Estimated by a model fitted to DFT

La(001) on Mo-ended Mo2B(001) (CuAl2 structure) by surrogate r2SCAN+rVV10 (remark: this method has passed no lab check, and failed one on pairs that react) → interfacial work of separation 2.9 J/m2
rhombohedral B6O(10-11)/cubic Na2Te(111) interface by surrogate r2SCAN+rVV10 → interfacial work of separation 1.18 J/m2
cubic V3Sn(111)/trigonal SnSe2(0001) interface by surrogate r2SCAN+rVV10 (remark: this method failed a lab check: work of separation) → interfacial work of separation 3.52 J/m2
orthorhombic ScSi(010)/monoclinic XeF4(10-2) interface by surrogate r2SCAN+rVV10 (remark: this method failed a lab check: work of separation) → interfacial work of separation 8.03 J/m2
TaN(10-10) [P-62m]/tetragonal AgAlSe2(103) interface by surrogate r2SCAN+rVV10 (remark: this method failed a lab check: work of separation) → interfacial work of separation 2.2 J/m2
cubic HfW2(100)/cubic LaRh2(100) interface by surrogate r2SCAN+rVV10 → interfacial work of separation 5.54 J/m2
hexagonal GaN(11-20)/tetragonal MgGeAs2(001) interface by surrogate r2SCAN+rVV10 → interfacial work of separation 1.23 J/m2
hexagonal Ta3AlC2(0001)/hexagonal ZnO(0001)B interface by surrogate r2SCAN+rVV10 (remark: this method failed a lab check: work of separation) → interfacial work of separation 4.06 J/m2
hexagonal LaCu2(0001)/rhombohedral Sb(0001) interface by surrogate r2SCAN+rVV10 → interfacial work of separation 1.62 J/m2
rhombohedral Ba3P2O8(0001)/rhombohedral Ge4As2Te7(0001) interface by surrogate r2SCAN+rVV10 → interfacial work of separation 0.27 J/m2
orthorhombic V3B4(001)/cubic Th(111) interface by surrogate r2SCAN+rVV10 → interfacial work of separation 3.64 J/m2
P21/c PrCuS2(001) on I41/amd CaCrO4(100) by surrogate r2SCAN+rVV10 → interfacial work of separation 0.72 J/m2
tetragonal CaO2(001)/tetragonal SnO(001) interface by surrogate r2SCAN+rVV10 → interfacial work of separation 0.77 J/m2
hexagonal Ta2GaC(0001)/hexagonal NbAu2(10-11) interface by surrogate r2SCAN+rVV10 → interfacial work of separation 4.67 J/m2
cubic Ta3Al2C(100)/tetragonal Ba3SiO5(001) interface by surrogate r2SCAN+rVV10 (remark: this method failed a lab check: work of separation) → interfacial work of separation 1.91 J/m2
tetragonal NbAs(001)/cubic TiIr3(100) interface by surrogate r2SCAN+rVV10 → interfacial work of separation 5.49 J/m2
monoclinic TiS3(10-1)/rhombohedral YOF(0001) interface by surrogate r2SCAN+rVV10 → interfacial work of separation 0.32 J/m2
cubic NiAl(110)/rhombohedral As(0001) interface by surrogate r2SCAN+rVV10 → interfacial work of separation 0.93 J/m2
tetragonal W5Si3(101)/tetragonal ZnF2(101) interface by surrogate r2SCAN+rVV10 (remark: this method failed a lab check: work of separation) → interfacial work of separation 1.47 J/m2
Cmcm ScSi(001) on Fm-3m Ca(111) by surrogate r2SCAN+rVV10 → interfacial work of separation 1.59 J/m2
tetragonal MoSi2(101)/cubic Ta(100) interface by surrogate r2SCAN+rVV10 → interfacial work of separation 4.98 J/m2
cubic Al(111)/cubic Cs2SnCl6(111) interface by surrogate r2SCAN+rVV10 (remark: this method failed a lab check: work of separation) → interfacial work of separation 0.78 J/m2
P63/mmc Zn(0001) on P-3m1 MgBr2(0001) by surrogate r2SCAN+rVV10 (remark: this method failed a lab check: work of separation) → interfacial work of separation 0.27 J/m2
orthorhombic Nb2B3(010)/tetragonal ZrAl3(001) interface by surrogate r2SCAN+rVV10 → interfacial work of separation 3.58 J/m2
Pm-3m ScPt3(100) on P63/mmc TlInS2(0001) by surrogate r2SCAN+rVV10 (remark: this method failed a lab check: work of separation) → interfacial work of separation 1.15 J/m2
hexagonal MoN(10-10)/cubic ThN(100) interface by surrogate r2SCAN+rVV10 → interfacial work of separation 2.78 J/m2
Ga(010) on top of Mo2C(101) (ζ-Fe2N structure) by surrogate r2SCAN+rVV10 (remark: this method has passed no lab check, and failed one on pairs that react) → interfacial work of separation 3.03 J/m2
cubic PrCd(111)/tetragonal TiAl(110) interface by surrogate r2SCAN+rVV10 → interfacial work of separation 2.1 J/m2
orthorhombic Zr2Se(100)/cubic YZn(110) interface by surrogate r2SCAN+rVV10 → interfacial work of separation 1.85 J/m2
cubic Li(100)/orthorhombic Cu3Sn(001) interface by surrogate r2SCAN+rVV10 → interfacial work of separation 1.78 J/m2
cubic Rb2PtCl6(111)/InSe(0001) [P63/mmc] interface by surrogate r2SCAN+rVV10 → interfacial work of separation 0.23 J/m2
monoclinic Nb2O5(100)/rhombohedral TeO3(0001) interface by surrogate r2SCAN+rVV10 → interfacial work of separation 1.85 J/m2